Estimates, from a fitted model

Columns: ML-estimated fundamental gap [eV]; ML-estimated dielectric constant
Ba1 Cd1 S4 Si1, 3.7, 9.8
Ag1 C2 F6 N2 P1 S2, 3.3, 4.64
Al2 Br2 O3 Sn1, 3.6, 11.0
Ag0.2Na1.8GeTeO6, 3.3, 9.1
Cs0.03K0.97BiS2, 1.3, 44.4
C1 Cu1 Dy1 O1, 1.7, 15.2
Cs4HgSe3.98Sr0.02HO0.5, 1.8, 8.8
Ba0.5Sr0.5Si2, 1.2, 18.3
Ca1 Rb2 S4 Si1, 4.0, 8.5
Cs4Hg0.7Cd0.3Se4HO0.5, 1.8, 8.6
Cl3N (P212121), 3.8, 3.90
Cs2Ca(TeO3)2, 4.2, 9.4
Mn3 Nb2 O8, 2.7, 18.7
Sb0.38Bi0.62SeI, 1.4, 44.8
Hg2 Mg1 Sr2 Te5, 1.2, 18.2
Ag2SrSiSe4, 1.6, 12.5